Output of a DFT surrogate for materials that may not exist (not simulated directly):

ML-DFT (r2SCAN) predicts that tetragonal PdTiLu2As2O2 (space group P-4m2) has a C66 of 65.5 GPa.
ML-hybrid DFT (HSE06) gives the orthorhombic ordered Zr0.5Ti0.5O2 (101) surface (space group Pmm2) (from the bulk band edges) an electron affinity χ of 2.99 eV.
ML-DFT (r2SCAN) gives tetragonal TlK4F5 (space group I4) an estimated smallest direct band-gap energy Eg,dir of 5.01 eV.
ML-r²SCAN+rVV10 predicts that a neutral W vacancy in WS2 (space group R3m) (W-rich) has a formation energy before relaxation of 7.1 eV.
ML-DFT (r2SCAN) gives tetragonal Ga3In4PdCa2 (space group P-4m2) an interband contribution to ε2 at 1.25 eV of 23.5.
ML-r²SCAN+rVV10 gives K2NaTlCl6 (space group P21/c) an electron effective mass along c of 1.06 mₑ.
ML-r²SCAN+rVV10 gives cubic Sr3NF3 (space group Pm-3m) (at 300 kelvin) a heat-capacity-weighted mean anharmonic linewidth relative to frequency (%) of 4.26.
ML-DFT (r2SCAN) gives tetragonal RePt4Ni (space group P4/mmm) a vm of 2.59 km s⁻¹.